## amorphous Sb39As12Si11Se38
ML-r2SCAN+D3 results
remark: a learned potential made the glass
predicted E_gap (excl. tail states): 1.3 eV

## amorphous Sb12As7Si5S76
ML-r2SCAN+D3 results
remark: a learned potential made the glass
predicted E_gap (excl. tail states): 1.9 eV

## a-Se89Sb11
ML-r2SCAN+D3 results
remark: a learned potential made the glass
predicted E_gap (excl. tail states): 1.3 eV

## amorphous Sb63Al24Sc13 oxynitride with 10% N
ML-DFT-r2SCAN results
remark: a learned potential made the glass
predicted Eg (with band tails): 2.6 eV

## a-Se60Te25As15
ML-r2SCAN+D3 results
remark: a learned potential made the glass
predicted E_gap (excl. tail states): 1.2 eV

## a-S70Sb18Te12
ML-r2SCAN+D3 results
remark: a learned potential made the glass
predicted E_gap (excl. tail states): 1.3 eV

## a-Se51Ge33S16
ML-r2SCAN+D3 results
remark: a learned potential made the glass
predicted E_gap (excl. tail states): 1.8 eV

## a-SiO2-MgO-SrO (molar ratio 48:27:25)
ML-DFT-HSE06 results
remark: a learned potential made the glass
predicted Eg (with band tails): 5.4 eV

## a-Sr0.57Si0.37Y0.06O1.02N0.25
ML-DFT-HSE06 results
remark: a learned potential made the glass
predicted Eg (with band tails): 3.6 eV

## a-Te74Ga26
ML-DFT-HSE06 results
remark: a learned potential made the glass
predicted E_gap (excl. tail states): 1.4 eV

## amorphous Ge16As7Se77
ML-r2SCAN+D3 results
remark: a learned potential made the glass
predicted E_gap (excl. tail states): 1.8 eV

## a-Ta2O5-SiO2-Al2O3 (molar ratio 30.5:47.3:22.1)
ML-DFT-r2SCAN results
remark: a learned potential made the glass
predicted Eg (with band tails): 3.7 eV

## a-SiO2-Y2O3-Sc2O3 (molar ratio 68.4:21.1:10.5)
ML-DFT-HSE06 results
remark: a learned potential made the glass
predicted Eg (with band tails): 5.7 eV

## a-SiO2-SrO-Al2O3-La2O3 (molar ratio 70.7:18.8:7.2:3.3)
ML-DFT-HSE06 results
remark: a learned potential made the glass
predicted Eg (with band tails): 5.6 eV

## a-Se79As12Sb9
ML-r2SCAN+D3 results
remark: a learned potential made the glass
predicted E_gap (excl. tail states): 1.4 eV

## a-Si0.41Sr0.3Al0.23Ti0.06ON0.39
ML-DFT-r2SCAN results
remark: a learned potential made the glass
predicted Eg (with band tails): 2.8 eV

## amorphous Si56La24Mg20 oxynitride with 34% N
ML-DFT-HSE06 results
remark: a learned potential made the glass
predicted Eg (with band tails): 4.2 eV

## amorphous Se87Mg13 oxide
ML-DFT-r2SCAN results
remark: a learned potential made the glass
predicted Eg (with band tails): 3.1 eV

## a-Al2O3-La2O3-SiO2-TiO2 (molar ratio 38.8:26.4:24.8:9.9)
ML-DFT-HSE06 results
remark: a learned potential made the glass
predicted Eg (with band tails): 5.0 eV

## amorphous As56Ga7S37
ML-DFT-HSE06 results
remark: a learned potential made the glass
predicted E_gap (excl. tail states): 2.0 eV

## amorphous La81Si19 oxide
ML-DFT-HSE06 results
remark: a learned potential made the glass
predicted Eg (with band tails): 5.1 eV

## a-Al0.53La0.47O0.75N0.5
ML-DFT-r2SCAN results
remark: a learned potential made the glass
predicted Eg (with band tails): 2.6 eV

## a-Si0.66Ga0.34O1.42N0.27
ML-DFT-HSE06 results
remark: a learned potential made the glass
predicted Eg (with band tails): 4.3 eV

## a-Ge37Se34Ga18S11
ML-r2SCAN+D3 results
remark: a learned potential made the glass
predicted E_gap (excl. tail states): 1.5 eV

## a-Si0.51Ta0.4Al0.09O1.57N0.39
ML-DFT-HSE06 results
remark: a learned potential made the glass
predicted Eg (with band tails): 3.7 eV

## a-Te49Sb22Se16Si13
ML-DFT-HSE06 results
remark: a learned potential made the glass
predicted E_gap (excl. tail states): 1.6 eV

## amorphous Ga10Si10Te80
ML-r2SCAN+D3 results
remark: a learned potential made the glass
predicted E_gap (excl. tail states): 1.0 eV

## amorphous Sb47S38Se15
ML-DFT-HSE06 results
remark: a learned potential made the glass
predicted E_gap (excl. tail states): 1.9 eV

## a-Se43As28S20Ge9
ML-r2SCAN+D3 results
remark: a learned potential made the glass
predicted E_gap (excl. tail states): 1.9 eV

## a-SiO2-SrO (molar ratio 87:13)
ML-DFT-HSE06 results
remark: a learned potential made the glass
predicted Eg (with band tails): 5.5 eV

## amorphous Al50Si45Tc5 oxide
ML-DFT-r2SCAN results
remark: a learned potential made the glass
predicted Eg (with band tails): 3.4 eV

## a-Al2O3-SiO2-Y2O3 (molar ratio 52.5:36.1:11.5)
ML-DFT-HSE06 results
remark: a learned potential made the glass
predicted Eg (with band tails): 5.5 eV